Surrogate-model predictions for materials that may not exist (not simulated directly).

ML-r²SCAN+U shifted to the HSE06 gap run on GdAg₂AlO₄ (P-3m1) finished: direct absorption coefficient at 589 nm = 0.0 per μm
ML-r²SCAN+rVV10 run on Tl₃Y₂SbS₆ (C2/m) finished: predicted smallest direct gap including spin–orbit coupling (SOC) = 1.37 eV